Machine-learning estimates, not calculations

With ML-r2SCAN+rVV10, we obtain for P63/mmc Hf(10-11) on Ama2 Sr2SnS4(010) (remark: this method failed a lab check: work of separation) an interfacial work of separation of 2.45 J/m2.
Calculations on Fm-3m lanthanum dihydride (111)/Pm-3n Mo3Ge(111) with ML-r2SCAN+rVV10 yield an interfacial work of separation of 2.74 J/m2.